Learned estimates of DFT results (not calculations).

Sc4NiN2 (space group Cmcm) by ML-r²SCAN => interband imaginary permittivity ε″ at 1.5 eV 12.5
Au6Sr2Y (space group C2/m) by ML-r²SCAN => interband imaginary permittivity ε″ at 1.5 eV 17.0